Approximate values from a learned model for possibly hypothetical materials (not simulated directly):

When triclinic NaYS₂ (sodium yttrium sulfide) (No. 1) is calculated with ML-r2SCAN meta-GGA, the formation enthalpy is -2.10 eV/atom.
When Al_Mg in trigonal NaSr₃Mg₇AsP₆ (No. 143) is calculated with ML-HSE06 hybrid DFT (remark: further charges may be stable), the (0/+) CTL above the VBM is 2.07 eV.
We ran ML-r2SCAN meta-GGA on NbN on top of c-BN(110) and found that its interface energy is 2.69 J m⁻².
We ran ML-HSE06 hybrid DFT on monoclinic SrCaCrNbO₆ (No. 7) and found that its ε∞ is 4.62.
We ran ML-DD-RSH-CAM on Nᵢ in triclinic C₃₀H₃₉N₃O₇ (No. 1) (remark: further charges may be stable) and found that its (0/+) CTL above the VBM is 2.09 eV.
We ran ML-r2SCAN+rVV10 on triclinic C₁₄H₃₆Cd₂Cl₈N₆ (No. 2) and found that its effective mass (holes) is 7.1 m₀.
When tetragonal MnCrNi (No. 140) is calculated with ML-r2SCAN meta-GGA, the formation enthalpy is -0.05 eV/atom.
When a (031)-oriented orthorhombic TaTiRe surface (No. 74) is calculated with ML-r2SCAN meta-GGA, the E_vac − EF is 3.91 eV.